Estimates from a network trained on simulations for possibly hypothetical materials (not first-principles results)

compound & space group & method & estimated gap slope with log volume [eV] \\
\hline
Y3Si3O10F & P2_1/c & ML-DFT (r2SCAN) & -4.5 \\